Estimated by a model fitted to DFT

Y2O3 [Ia-3], 0 state of Te_O–V_O pair, bixbyite by estimated r2SCAN -> energy barrier for diffusion (excluding formation) 3.13 eV
InP [F-43m], Ni migration by the interstitial mechanism, zinc-blende, charge +1 by ML-estimated r2SCAN -> rate-limiting migration barrier 0.52 eV
bulk 2H-WS2, complex of C substituting for S and Mn at an interstitial site at nearest-neighbour separation by ML-HSE06 (remark: shallow levels aren't counted) -> +1/0 level relative to the VBM 0.66 eV
diamond cubic Si [Fd-3m], Te-on-Si substitution paired with Pd at a site normally held by Si at nearest-neighbour distance by estimated HSE06 -> binding energy (positive if they attract) (Pd_Si(-1) + Te_Si(+1) → Pd_Si–Te_Si(0)) 1.5 eV
beta-Ga2O3 [C2/m], 1NN complex of As at a site normally held by Ga with Zn at a site normally held by Ga by ML-predicted HSE06 (remark: shallow levels aren't counted) -> ε(+1/-1) measured down from the conduction band edge 0.83 eV
MgO, interstitial Cd in charge state 0, rock-salt by ML-r2SCAN -> migration enthalpy 0.68 eV
α-Al2O3, Li on Al's site next to N on O's site by ML-predicted HSE06 (remark: shallow levels aren't counted) -> (+2/+1) level measured from the valence band maximum 1.56 eV
diamond, substitutional gallium on the carbon sublattice next to a carbon atom at an interstitial site by ML-HSE06 -> binding energy (attraction positive) for Ga_C(-1) + C_i(0) → Ga_C–C_i(-1) 1.52 eV
TiO2, diffusing Ru interstitials, q = +1, rutile by surrogate r2SCAN -> diffusion barrier 1.39 eV
hexagonal GaN, nearest-neighbour configuration of the V_Ga defect and a vacancy on the Ga sublattice by estimated HSE06 -> binding energy of the complex formed via v_Ga(-2) + v_Ga(-2) → v_Ga–v_Ga(-4) -0.75 eV
m-HfO2, nearest-neighbour pair of a single Hf vacancy and an extra Fe atom between lattice sites by ML-estimated HSE06 (remark: shallow levels aren't counted) -> location of ε(+2/+1) above the valence band edge 1.39 eV
4H-SiC, nearest-neighbour pair of a single Sc atom replacing C and one N atom in place of a host C atom by ML-HSE06 -> defect-pair binding energy for N_C(+1) + Sc_C(0) → N_C–Sc_C(+1) 0.56 eV